Surrogate-model predictions

Calculations on the complex formed by Y on the Hf site and a Cr interstitial (Y_Hf–Crᵢ) in monoclinic HfO₂ (space group No. 14) with estimated HSE06 yield a binding energy E_b for Y_Hf′ + Crᵢ• ⇌ (Y_Hf-Crᵢ)× (energy released on pairing) of 0.45 eV.